Predictions of a model fitted to DFT (not simulated directly)

crystal, symmetry, method, remark, result
NaTlFe2Br8, "P2, #3", ML-HSE06, -, estimated band gap 2.82 eV
BaSnO3(100) covered by HgCdTe2(100) [zincblende (110)], -, ML-r2SCAN+rVV10, this method failed a lab check, work of separation 0.64 J/m²
tetragonal PdF4(001) covered by Ga2AsP(100) [zincblende (110)], -, ML-r2SCAN+rVV10, this method failed a lab check, work of separation 2.54 J/m²
Ti4MnIr5, P4/mmm, ML-r2SCAN, -, shear modulus 93 GPa
"BaTiO3/BaZr0.5Ti0.5O3 heterojunction, coherently strained to (001)-oriented SrTiO3", -, an ML model of a dielectric-dependent hybrid + SOC, this method failed a lab check, electron barrier from the first layer into the second 0.48 eV
"melt-quenched amorphous SiO2-CaO-Al2O3 (31.4 mol% CaO and 4.7 mol% Al2O3, balance SiO2)", -, ML-r2SCAN+rVV10, a learned potential made the glass, formation energy -3.14 eV/atom
"melt-quenched amorphous HfO2-SiO2-P2O5 (19.5 mol% SiO2 and 8.1 mol% P2O5, balance HfO2)", -, ML-r2SCAN with HSE06's shift, a learned potential made the glass; this method failed a lab check, estimated Tauc gap 5.84 eV
melt-quenched amorphous As24Ge24Sb52, -, ML-r2SCAN+D3, a learned potential made the glass, formation energy 0.01 eV/atom
"PrAlO3(01-12)/InBO3(10-11), fit 2", -, ML-r2SCAN+rVV10 with HSE06 band edges, 4f levels left out, valence offset (film less substrate) 1.31 eV
AlGaSnS4, "Cccm, #66", ML-r2SCAN, -, energy of formation -0.83 eV/atom
Nb(110)/rock salt-structured VN(110), -, ML-r2SCAN+rVV10, this method failed a lab check, work of separation 4.39 J/m²
C6H9Br2ClN2, "P-1, #2", ML-r2SCAN+rVV10, -, shear modulus 5.3 GPa